Predictions of a model fitted to DFT for materials that may not exist (not simulated directly):

lithium tungsten protactinium oxide (LiWPaO6) (Pna2_1, No. 33); ML-HSE06; predicted bandgap energy 4.46 eV
Zn2AsO3V (Pnma, No. 62); ML-HSE06; predicted bandgap energy 1.29 eV
C15H13FP2O (C2, No. 5); ML-HSE06; predicted bandgap energy 4.39 eV
copper indium hafnium sulfide (CuInHfS3) (P2_1/m, No. 11); ML-HSE06; predicted bandgap energy 1.34 eV